Estimates for ideal, clean interfaces

{"formula": "Cr2AlC(0001) (P63/mmc) with an AlB2(0001) (P6/mmm) overlayer", "xc": "estimated r2SCAN+rVV10", "work of separation [J/m²]": 5.21}
{"formula": "MoB2(10-14) (R-3m) with a K(100) (Im-3m) overlayer", "xc": "estimated r2SCAN+rVV10", "work of separation [J/m²]": 1.31}
{"formula": "Nb2GaC(0001) (P63/mmc) with a ScAl3(111) (Pm-3m) overlayer", "xc": "estimated r2SCAN+rVV10", "work of separation [J/m²]": 3.86}
{"formula": "I4/mmm TiAl3(001) on P-31m Ta2N(0001)", "xc": "estimated r2SCAN+rVV10", "work of separation [J/m²]": 4.81}
{"formula": "I4/mcm Pt3Ge(101) on P63/mmc Sr(0001)", "xc": "estimated r2SCAN+rVV10", "work of separation [J/m²]": 2.79}